{"formula": "NaCdZn2(BO3)2F", "sg": "P-31c", "case": "at 300 K", "xc": "ML-r2SCAN meta-GGA", "median speed of heat-carrying phonons [km s⁻¹]": 2.6}
{"formula": "Mg7CuPt2O12", "sg": "C2", "case": "calculated at 300 K", "xc": "ML-r2SCAN meta-GGA", "median speed of heat-carrying phonons [km s⁻¹]": 3.7}
{"formula": "Cs3CrO3", "sg": "C2/m", "case": "at 300 K", "xc": "ML-r2SCAN meta-GGA", "median speed of heat-carrying phonons [km s⁻¹]": 1.6}
{"formula": "Sr3Sc2MoO9", "sg": "P-3m1", "case": "at 300 K", "xc": "ML-r2SCAN meta-GGA", "median speed of heat-carrying phonons [km s⁻¹]": 3.0}
{"formula": "Ca3ScCu3S9O2", "sg": "Fmm2", "case": "at 300 K", "xc": "ML-r2SCAN meta-GGA", "median speed of heat-carrying phonons [km s⁻¹]": 2.4}
{"formula": "BaMn2InGe2O9", "sg": "C2", "case": "calculated at 300 K", "xc": "ML-r2SCAN+U", "median speed of heat-carrying phonons [km s⁻¹]": 2.6}
{"formula": "Na2MnSe2S", "sg": "C2/m", "case": "at 300 K", "xc": "ML-r2SCAN+rVV10", "median speed of heat-carrying phonons [km s⁻¹]": 2.1}
{"formula": "Cs4Ge(P2S6)2", "sg": "C2/c", "case": "calculated at 300 K", "xc": "ML-r2SCAN+rVV10", "median speed of heat-carrying phonons [km s⁻¹]": 1.4}
{"formula": "Zn2Sn2As3P", "sg": "C2", "case": "calculated at 300 K", "xc": "ML-r2SCAN meta-GGA", "median speed of heat-carrying phonons [km s⁻¹]": 2.4}
{"formula": "TmBiTe3", "sg": "P21/m", "case": "calculated at 300 K", "xc": "ML-r2SCAN+rVV10", "median speed of heat-carrying phonons [km s⁻¹]": 1.3}
{"formula": "Y3ScC2I3Br", "sg": "P-3m1", "case": "at 300 K", "xc": "ML-r2SCAN+rVV10", "median speed of heat-carrying phonons [km s⁻¹]": 2.1}
{"formula": "Sr3In2N4", "sg": "C2/c", "case": "calculated at 300 K", "xc": "ML-r2SCAN meta-GGA", "median speed of heat-carrying phonons [km s⁻¹]": 2.6}
{"formula": "Cr2FeP2Se3S3", "sg": "P-1", "case": "calculated at 300 K", "xc": "ML-r2SCAN meta-GGA", "median speed of heat-carrying phonons [km s⁻¹]": 2.7}
{"formula": "Cr3GaMo4O16F4", "sg": "P-1", "case": "calculated at 300 K", "xc": "ML-r2SCAN meta-GGA", "median speed of heat-carrying phonons [km s⁻¹]": 3.0}
{"formula": "Mg3B8W2O19", "sg": "P-6m2", "case": "at 300 K", "xc": "ML-r2SCAN meta-GGA", "median speed of heat-carrying phonons [km s⁻¹]": 3.6}
{"formula": "La12Sn5S28", "sg": "P1", "case": "calculated at 300 K", "xc": "ML-r2SCAN+rVV10", "median speed of heat-carrying phonons [km s⁻¹]": 2.2}
{"formula": "half-Heusler HoNiBi", "case": "calculated at 300 K", "xc": "ML-r2SCAN meta-GGA", "median speed of heat-carrying phonons [km s⁻¹]": 2.0}
{"formula": "AgSbO2", "sg": "R-3m", "case": "calculated at 300 K", "xc": "ML-r2SCAN+U", "median speed of heat-carrying phonons [km s⁻¹]": 2.6}
{"formula": "Na3MoO4Cl", "sg": "P4/nmm", "case": "calculated at 300 K", "xc": "ML-r2SCAN meta-GGA", "median speed of heat-carrying phonons [km s⁻¹]": 2.4}
{"formula": "ScW2N5", "sg": "Cmcm", "case": "at 300 K", "xc": "ML-r2SCAN meta-GGA", "median speed of heat-carrying phonons [km s⁻¹]": 2.9}
{"formula": "Se2CrHfO6", "sg": "C2/c", "case": "calculated at 300 K", "xc": "ML-r2SCAN+U", "median speed of heat-carrying phonons [km s⁻¹]": 2.3}
{"formula": "Li2Mg2GaAuN4", "sg": "P21", "case": "calculated at 300 K", "xc": "ML-r2SCAN meta-GGA", "median speed of heat-carrying phonons [km s⁻¹]": 3.0}
{"formula": "Ca3AlP3", "sg": "Cmce", "case": "calculated at 300 K", "xc": "ML-r2SCAN+rVV10", "median speed of heat-carrying phonons [km s⁻¹]": 3.3}
{"formula": "CaCu(AsO4)F", "sg": "C2/c", "case": "calculated at 300 K", "xc": "ML-r2SCAN meta-GGA", "median speed of heat-carrying phonons [km s⁻¹]": 2.5}
{"formula": "Mg2GaSbO6", "sg": "R3", "case": "at 300 K", "xc": "ML-r2SCAN meta-GGA", "median speed of heat-carrying phonons [km s⁻¹]": 4.2}
{"formula": "MgBi3O6", "sg": "R3", "case": "calculated at 300 K", "xc": "ML-r2SCAN+U", "median speed of heat-carrying phonons [km s⁻¹]": 2.0}
{"formula": "BaTi3O4F6", "sg": "Fm-3m", "case": "at 300 K", "xc": "ML-r2SCAN meta-GGA", "median speed of heat-carrying phonons [km s⁻¹]": 2.9}
{"formula": "Ca22P7SeI7N4", "sg": "R-3m", "case": "calculated at 300 K", "xc": "ML-r2SCAN+rVV10", "median speed of heat-carrying phonons [km s⁻¹]": 2.5}
{"formula": "CdBeSn2Sb4", "sg": "I-4", "case": "calculated at 300 K", "xc": "ML-r2SCAN+rVV10", "median speed of heat-carrying phonons [km s⁻¹]": 1.9}
{"formula": "AgLaSnS4", "sg": "Imma", "case": "at 300 K", "xc": "ML-r2SCAN meta-GGA", "median speed of heat-carrying phonons [km s⁻¹]": 1.8}
{"formula": "AgYS2", "sg": "P2/c", "case": "calculated at 300 K", "xc": "ML-r2SCAN+U", "median speed of heat-carrying phonons [km s⁻¹]": 2.0}
{"formula": "PbIn2S4", "sg": "Cccm", "case": "at 300 K", "xc": "ML-r2SCAN meta-GGA", "median speed of heat-carrying phonons [km s⁻¹]": 1.6}